Surrogate-model predictions

{"compound": "TiSi2(001) [Fddd] deposited on B3 BeTe(111)B", "method": "surrogate r²SCAN+rVV10", "remark": "this method failed a lab check: work of separation", "work of separation [J/m²]": 1.16}